Approximate values from a learned model for possibly hypothetical materials

1. LiCaAs (F-43m), at a temperature of 300 K: ML-r2SCAN+rVV10 median lifetime of heat-carrying phonons 9.9 ps
2. Au2MgO4 (I4_1/a), at a temperature of 300 K: ML-r2SCAN median lifetime of heat-carrying phonons 13.0 ps
3. Tb2Tm4Tl2S9 (Cmcm), at a temperature of 300 K: ML-r2SCAN median lifetime of heat-carrying phonons 6.2 ps
4. AgLa2NbO6 (P2_1/c), at a temperature of 300 K: ML-r2SCAN median lifetime of heat-carrying phonons 4.6 ps
5. hafnium(IV) fluoride (P4_2/m), at a temperature of 300 K: ML-r2SCAN median lifetime of heat-carrying phonons 9.0 ps
6. Ca4AuSb3 (Fdd2), at 300 K: ML-r2SCAN median lifetime of heat-carrying phonons 11.8 ps
7. PbSb6Te10 (R-3m), at a temperature of 300 K: ML-r2SCAN+rVV10 median lifetime of heat-carrying phonons 8.7 ps
8. BaSr2Tm6O12 (P-3), at a temperature of 300 K: ML-r2SCAN median lifetime of heat-carrying phonons 9.1 ps
9. BAlO3 (R32), at a temperature of 300 K: ML-r2SCAN median lifetime of heat-carrying phonons 6.3 ps
10. KYbHf24CO49 (P1), at a temperature of 300 K: ML-r2SCAN median lifetime of heat-carrying phonons 12.0 ps
11. Hg2OCl2 (P21/c), at 300 K: ML-r2SCAN median lifetime of heat-carrying phonons 8.2 ps
12. ZrSb(AsO4)3 (R3c), at a temperature of 300 K: ML-r2SCAN median lifetime of heat-carrying phonons 3.27 ps
13. BiFeTeO6 (P-31c), at a temperature of 300 K: ML-r2SCAN+U median lifetime of heat-carrying phonons 9.3 ps
14. Sr21B6N20 (P2), at a temperature of 300 K: ML-r2SCAN median lifetime of heat-carrying phonons 5.8 ps
15. DyAgSe2 (P212121), at 300 K: ML-r2SCAN median lifetime of heat-carrying phonons 13.4 ps
16. magnesium metatitanate (P2_1/m), at a temperature of 300 K: ML-r2SCAN median lifetime of heat-carrying phonons 9.5 ps
17. double perovskite La2CoTiO6, at a temperature of 300 K: ML-r2SCAN+U median lifetime of heat-carrying phonons 13.0 ps
18. CaCuScTe2Se (Cmcm), at a temperature of 300 K: ML-r2SCAN+rVV10 median lifetime of heat-carrying phonons 9.0 ps
19. magnesium indium selenide (C2), at a temperature of 300 K: ML-r2SCAN+rVV10 median lifetime of heat-carrying phonons 35.5 ps
20. Be6GeO8 (P-42m), at a temperature of 300 K: ML-r2SCAN median lifetime of heat-carrying phonons 24.7 ps
21. Ca2MnZrO6 (P4), at a temperature of 300 K: ML-r2SCAN+U median lifetime of heat-carrying phonons 6.5 ps
22. Li2CdGeS4 (I-42m), at 300 K: ML-r2SCAN median lifetime of heat-carrying phonons 37.1 ps
23. Sr3Sc2O5S (P4/mmm), at 300 K: ML-r2SCAN median lifetime of heat-carrying phonons 1.87 ps
24. SrV(BO3)2 (P-1), at 300 K: ML-r2SCAN+U median lifetime of heat-carrying phonons 5.4 ps
25. Sr3LaCrO6 (R-3c), at a temperature of 300 K: ML-r2SCAN+U median lifetime of heat-carrying phonons 7.1 ps
26. Ba5In4Se4S7 (Imm2), at a temperature of 300 K: ML-r2SCAN+rVV10 median lifetime of heat-carrying phonons 9.9 ps
27. SrLuO2F (P2_1/m), at a temperature of 300 K: ML-r2SCAN median lifetime of heat-carrying phonons 9.8 ps
28. InPSbO6 (C2/c), at a temperature of 300 K: ML-r2SCAN+U median lifetime of heat-carrying phonons 11.6 ps
29. scandium(III) chloride (R-3), at a temperature of 300 K: ML-r2SCAN+rVV10 median lifetime of heat-carrying phonons 6.5 ps
30. Ca2ZnWO6 (P21/c), at 300 K: ML-r2SCAN median lifetime of heat-carrying phonons 5.9 ps
31. RbZn(HSeO3)2Br (P2/c), at 300 K: ML-r2SCAN median lifetime of heat-carrying phonons 6.1 ps